crystal  functional  remark  result
indium phosphide–AlₓGa₁₋ₓSb (x = 0.3125) heterointerface, strained to AlAs₀.₈₇₅Sb₀.₁₂₅ (001)  ML-HSE06 + SOC  this method failed a lab check  hole barrier from InP into Al₀.₃₁₂₅Ga₀.₆₈₇₅Sb -1.23 eV
Hg₀.₀₆₂₅Cd₀.₉₃₇₅S₀.₂₅Se₀.₇₅–InₓAl₁₋ₓP (x = 0.5625) heterointerface, strained to InP (001)  ML-HSE06 + SOC  this method failed a lab check  hole barrier from Hg₀.₀₆₂₅Cd₀.₉₃₇₅S₀.₂₅Se₀.₇₅ into In₀.₅₆₂₅Al₀.₄₃₇₅P -0.27 eV
InₓGa₁₋ₓP (x = 0.8125)–In₀.₄₃₇₅Ga₀.₅₆₂₅As₀.₃₁₂₅Sb₀.₆₈₇₅ heterointerface, strained to GaP (001)  ML-HSE06 + SOC  this method failed a lab check  hole barrier from In₀.₈₁₂₅Ga₀.₁₈₇₅P into In₀.₄₃₇₅Ga₀.₅₆₂₅As₀.₃₁₂₅Sb₀.₆₈₇₅ -1.39 eV
In0.3125Ga0.6875As/In0.375Al0.625As0.6875Sb0.3125 on GaAs(110)  ML-HSE06 + SOC  this method failed a lab check  hole barrier from In₀.₃₁₂₅Ga₀.₆₈₇₅As into In₀.₃₇₅Al₀.₆₂₅As₀.₆₈₇₅Sb₀.₃₁₂₅ -0.25 eV